Surrogate-model predictions:

Within ML-r2SCAN+rVV10, AgGaSnHfP4 [I-4] is found to have a bulk modulus K of 78 GPa.
Within ML-r2SCAN+rVV10, the Tl(0001)/NbO(110) interface (remark: this method failed a lab check) is found to have a work of separation (WoS) of 1.7 J/m^2.
Ta3Ru [Pm-3n] was studied in ML-r2SCAN, from the Fermi surface, where its average plasma frequency ωp equals 4.4 eV.
The (103) surface of Pt(NH3)2Cl2 [P4/mnc] was studied in ML-RPBE, where its H adsorption energy (RPBE) equals 0.4 eV.